Crystal & Symmetry & Theory & Result \\
\hline
BeAl2GeN4 & P2_1 & ML-DFT (r2SCAN) & r2SCAN high-frequency relative permittivity 4.54 \\
Be5PdTe6 & P4_2/mmc & ML-hybrid DFT (HSE06) & electronic dielectric constant 7.41 \\
La2GeAs2O8 & C2/c & ML-hybrid DFT (HSE06) & electronic dielectric constant 3.50 \\
BaSO3 & Cmmm & ML-DFT (r2SCAN) & r2SCAN high-frequency relative permittivity 2.96 \\
BaF2 & Fm-3m & ML-hybrid DFT (HSE06) & electronic dielectric constant 2.19 \\
BaMg4H4O7 & I4_1/amd & ML-DFT (r2SCAN) & r2SCAN high-frequency relative permittivity 2.95 \\
C8H5ClN4 & P-1 & ML-r²SCAN+rVV10 and HSE06 & electronic dielectric constant 3.11 \\
RuInSi2P5 & P1 & ML-DFT (r2SCAN) & r2SCAN high-frequency relative permittivity 14.6 \\
K16HfTi7S8O16 & I-42m & ML-DFT (r2SCAN) & r2SCAN high-frequency relative permittivity 3.17 \\
CdZn2Si3As6 & C2 & ML-DFT (r2SCAN) & r2SCAN high-frequency relative permittivity 11.3 \\
Ca3ZnON2 & P4/mmm & ML-DFT (r2SCAN) & electronic dielectric constant 5.10 \\
TaTl2Fe3NiO11 & Ima2 & ML-hybrid DFT (HSE06) & electronic dielectric constant 5.65 \\